# Surrogate-model predictions (not calculations)

We ran ML-r²SCAN on AgZn on a 4H-SiC(0001) substrate and found that its γ_int is 1.84 J m-2.
When Ca2In on 6H-SiC(000-1) is calculated with ML-r²SCAN, the γ_int is 1.41 J m-2.
When AuGa on an InGaAs2(110) substrate is calculated with ML-r²SCAN, the γ_int is 0.61 J m-2.
We ran ML-r²SCAN on ScIr on a β-Ga2O3(001) substrate and found that its γ_int is -1.61 J m-2.
When La5Si3 on a ZnO(10-10) substrate is calculated with ML-r²SCAN, the γ_int is -3.50 J m-2.
When NiAs2 on β-Ga2O3(-201) is calculated with ML-r²SCAN, the γ_int is 1.57 J m-2.
When MgGa2 on an AlGaN2(10-10) substrate is calculated with ML-r²SCAN, the γ_int is 1.09 J m-2.
We ran ML-r²SCAN on Nb3Sn on Ge(001) and found that its γ_int is 0.59 J m-2.
We ran ML-r²SCAN on TaPd2 on a 3C-SiC(110) substrate and found that its γ_int is 1.88 J m-2.
When NiBi2 on a ZnO(000-1) substrate is calculated with ML-r²SCAN, the γ_int is 0.89 J m-2.
When ScSi on a GaAs(110) substrate is calculated with ML-r²SCAN, the γ_int is -0.26 J m-2.
We ran ML-r²SCAN on Zr2Pd on 3C-SiC(110) and found that its γ_int is 1.29 J m-2.